# Values estimated by a neural network for real and hypothetical materials (not first-principles results)

formula & space group & case & theory & remark & result \\
\hline
amorphous Sr50La27Sb23 oxide & - & - & an ML model of a learned potential & - & density 4.82 g/cm³ \\
holmium(III) arsenate (HoAsO4) & No. 141 & Po(As) defect, at the allowed chemical potentials that minimize its formation energy & ML-r²SCAN with HSE06 band edges & further charges may be stable & formation energy with Fermi level in mid gap 2.79 eV \\